formula, space group, functional, predicted band gap [eV]
Mg4Sb2Te3, P-4m2, ML-HSE, 1.45
CuWO3, #81, ML-HSE, 0.40
Ga2AlSbTe6, #4, ML-HSE, 1.53
Sc3BCCl3, #11, ML-HSE, 0.00
Cs2Pb3Po(CO3)2Te2, #160, ML-PBE0, 2.28
C10H16N10S2Zn, C2/c, ML-HSE, 5.29
LiYMgMoN4, P21/c, ML-DD-r2SCANH with spin-orbit coupling, 3.78
InSiTe2, #160, ML-HSE, 0.00
K2ScGaBr6, #148, ML-HSE, 3.29
C13H16ClCuN3O3, #2, ML-HSE, 3.47
Y2Cu4Sn3As8, #31, ML-HSE, 0.10
LaRhW3O12, #62, ML-DD-r2SCANH with spin-orbit coupling, 4.14
SrGd2F8, #12, ML-HSE, 9.23
NbO(AsO4), #129, ML-HSE, 4.70
Cs2LiRaTe2, #49, ML-HSE06+D3, 0.28
ZrRuBeSi, #216, ML-G0W0 with spin-orbit coupling, 0.83
SrZnNi2F8, #65, ML-HSE, 6.23
Ni7(BO4)6, #2, ML-HSE, 1.12
Cd3Te2Se, Cc, ML-HSE, 1.46
CeAlBiSO4, #62, ML-HSE, 1.51
InAlH3, #15, an ML model of an optimally tuned hybrid with spin-orbit coupling, 2.14
Rb2AgYF6, Fm-3m, ML-HSE, 4.95
Ba5Ta2O9Br2, P63/mmc, ML-HSE, 5.08
GeIrTe, #4, ML-HSE, 1.17